Estimates, from a fitted model

For each compound: ML-estimated thermal conductivity [W/(m K)]; ML-estimated bulk modulus [GPa]; ML-estimated volume per atom [Å³/atom]; ML-estimated melting point [K]
Zn0.4Mg0.6Se: 3.78 55 25 1500
PBr4: 1.02 8.6 33 310
ZrFe0.94Tb0.06Te: 4.71 104 19.5 1800
Y4Au2O9: 3.42 145 13.5 2000
Rb3Bi2I6Cl3: 0.236 13.6 41 800
ZnSnBiS3F: 0.79 37.0 22 1000
YbMg2Bi1.95Sb0.05: 2.62 37.9 30 1200
KSi6Cl4O2: 2.08 21.5 23 770